| Compound | Space group | System | Method | Remark | Result |
|---|---|---|---|---|---|
| SrLa2MnO6(1 1 1) surface | #9 | - | ML-r2SCAN meta-GGA | - | ionization energy 5.12 eV |
| amorphous Ti88W12 oxynitride with 42% N | - | - | ML-r²SCAN+rVV10 | a learned potential made the glass | formation energy -2.33 eV/atom |
| F-43m InP (111)A with a Pnma LaYO3 (100) overlayer, lattice match 3 | - | - | ML-r²SCAN+rVV10 with HSE06 band edges | - | valence offset (film less substrate) -2.54 eV |
| NiCoMnF6(2-1-13) surface | #146 | - | ML-r2SCAN meta-GGA | - | surface energy 0.71 J/m² |
| Bi2CdO4 | P2/c | (010) surface | ML-r2SCAN meta-GGA | - | ionization energy 5.40 eV |
| interface between a-Ga2Hf2O7 and In2AsP | - | - | ML-r²SCAN with hybrid band edges | a learned potential made the glass; this method failed a lab check | electron barrier 2.21 eV |
| Ta6NiSb | #200 | - | ML-r2SCAN meta-GGA | - | formation energy -0.06 eV per atom |
| SbPS4 | #1 | - | ML-HSE06+D3 | - | formation energy -0.28 eV per atom |